Rough figures, taken from calculations and perturbed at random

Crystal & Space group & System & Method & Remark & Result \\
\hline
GaN & - & Be-on-Ga substitution complexed with a Ca-on-Ga substitution (Be$_{\mathrm{Ga}}$–Ca$_{\mathrm{Ga}}$) & approximate HSE06 & the host may rearrange around Be_Ga–Ca_Ga(+1) & E$_{b}$ for Fermi energy at the valence band edge (energy released on pairing) 1.32 eV \\
4H-SiC & P6$_{3}$mc & silicon divacancy (V$_{\mathrm{Si}}$–V$_{\mathrm{Si}}$) & approximate HSE06 & v_Si–v_Si(0) can rearrange into a lower defect; v_Si can rearrange into a lower defect & E$_{b}$ for V$_{\mathrm{Si}}$ (q = 0) + V$_{\mathrm{Si}}$ (q = 0) ⇌ (V$_{\mathrm{Si}}$-V$_{\mathrm{Si}}$) (q = 0) (energy released on pairing) 0.51 eV \\
InGaZnO$_{4}$ & P2/m & Al-on-Zn substitution complexed with a Zn monovacancy (Al$_{\mathrm{Zn}}$–V$_{\mathrm{Zn}}$), chemically ordered alloy & approximate HSE06 & the host may rearrange around Al_Zn–v_Zn(+2); a lower state of Al_Zn–v_Zn(+2) may be missing; the host may rearrange around v_Zn(+1); a lower state of v_Zn(+1) may be missing & E$_{b}$ for Al$_{\mathrm{Zn}}$ (q = +1) + V$_{\mathrm{Zn}}$ (q = +1) ⇌ (Al$_{\mathrm{Zn}}$-V$_{\mathrm{Zn}}$) (q = +2) (energy released on pairing) -0.03 eV \\
AlN & - & Sc-on-Al substitution complexed with a Sc-on-Al substitution (Sc$_{\mathrm{Al}}$–Sc$_{\mathrm{Al}}$) & approximate HSE06 & - & E$_{b}$ for Fermi energy at mid-gap (energy released on pairing) 0.05 eV \\
MgO & - & Sc-on-Mg substitution complexed with a Sc-on-Mg substitution (Sc$_{\mathrm{Mg}}$–Sc$_{\mathrm{Mg}}$) & approximate HSE06 & - & E$_{b}$ for Sc$_{\mathrm{Mg}}$ (q = 0) + Sc$_{\mathrm{Mg}}$ (q = +1) ⇌ (Sc$_{\mathrm{Mg}}$-Sc$_{\mathrm{Mg}}$) (q = +1) (energy released on pairing) 0.9 eV \\
h-BN & P63/mmc & Mg on B's site next to Si on B's site & approximate HSE06 & - & E$_{b}$ for Mg$_{\mathrm{B}}$ (q = +1) + Si$_{\mathrm{B}}$ (q = +1) ⇌ (Mg$_{\mathrm{B}}$-Si$_{\mathrm{B}}$) (q = +2) (energy released on pairing) 0.57 eV \\
monoclinic HfO$_{2}$ & P2$_{1}$/c & C-on-O substitution complexed with a C-on-O substitution (C$_{\mathrm{O}}$–C$_{\mathrm{O}}$) & approximate HSE06 & C_O–C_O(+4) has rearranged away from the named sites; a level of C_O–C_O may be missing & E$_{b}$ for C$_{\mathrm{O}}$ (q = +1) + C$_{\mathrm{O}}$ (q = +3) ⇌ (C$_{\mathrm{O}}$-C$_{\mathrm{O}}$) (q = +4) (energy released on pairing) 3.98 eV \\
beta-Si3N4 & P63/m & C on Si's site next to a vacancy of N & approximate HSE06 & C_Si–v_N can rearrange into a lower defect & E$_{b}$ for C$_{\mathrm{Si}}$ (q = 0) + V$_{\mathrm{N}}$ (q = 0) ⇌ (C$_{\mathrm{Si}}$-V$_{\mathrm{N}}$) (q = 0) (energy released on pairing) 2.22 eV \\
α-Al$_{2}$O$_{3}$ & - & Ca-on-Al substitution complexed with an O monovacancy (Ca$_{\mathrm{Al}}$–V$_{\mathrm{O}}$) & approximate HSE06 & - & E$_{b}$ for Ca$_{\mathrm{Al}}$ (q = -1) + V$_{\mathrm{O}}$ (q = +1) ⇌ (Ca$_{\mathrm{Al}}$-V$_{\mathrm{O}}$) (q = 0) (energy released on pairing) 1.53 eV \\
zinc-blende SiGe & - & As-on-Si substitution complexed with a Ge monovacancy (As$_{\mathrm{Si}}$–V$_{\mathrm{Ge}}$), chemically ordered alloy & approximate HSE06 & As_Si–v_Ge(0) can rearrange into a lower defect; v_Ge(0) can rearrange into a lower defect & E$_{b}$ for Fermi energy at the valence band edge (energy released on pairing) 0.67 eV \\
rhombohedral LaAlO$_{3}$ & - & Hf-on-Al substitution complexed with a Sr-on-La substitution (Hf$_{\mathrm{Al}}$–Sr$_{\mathrm{La}}$) & approximate HSE06 & - & E$_{b}$ for Fermi energy at mid-gap (energy released on pairing) 0.62 eV \\
Si$_{2}$N$_{2}$O & Cmc2$_{1}$ & B-on-Si substitution complexed with a F-on-O substitution (B$_{\mathrm{Si}}$–F$_{\mathrm{O}}$) & approximate HSE06 & B_Si–F_O(-2) is lower with its parts further apart; the host may rearrange around B_Si–F_O(-2) & E$_{b}$ for Fermi energy at the conduction band edge (energy released on pairing) -1.06 eV \\
zinc-blende AlAs & F-43m & Be on Al's site next to Be on Al's site & approximate HSE06 & - & E$_{b}$ for neutral pair from neutral constituents (energy released on pairing) 0.33 eV \\
2H-WS$_{2}$ & - & Cl-on-S substitution complexed with a H interstitial (Cl$_{\mathrm{S}}$–H$_{\mathrm{i}}$) & approximate HSE06 & - & E$_{b}$ for Cl$_{\mathrm{S}}$ (q = 0) + H$_{\mathrm{i}}$ (q = -1) ⇌ (Cl$_{\mathrm{S}}$-H$_{\mathrm{i}}$) (q = -1) (energy released on pairing) 1.05 eV \\
beta-Ga$_{2}$O$_{3}$ & C2/m & Ca-on-Ga substitution complexed with a Sn-on-Ga substitution (Ca$_{\mathrm{Ga}}$–Sn$_{\mathrm{Ga}}$) & approximate HSE06 & - & E$_{b}$ for neutral pair from neutral constituents (energy released on pairing) 4.19 eV \\
CuAu-I ordered InGaAs2 & P-4m2 & Sn on In's site next to Te on As's site, an ordered alloy & approximate HSE06 & - & E$_{b}$ for Fermi energy at the conduction band edge (energy released on pairing) -0.38 eV \\